At the ML-r2SCAN+U level, strontium magnesium fluoride (SrMgF₆) (space group R3̄m) shows a splitting of the top two valence bands of 0.01 eV. According to ML-r2SCAN+rVV10, Cd(0001) on top of Mo-terminated MoB₂(0001) (remark: this method failed a lab check) has a work of adhesion (limited to the metal's work of cohesion) of 0.9 J/m².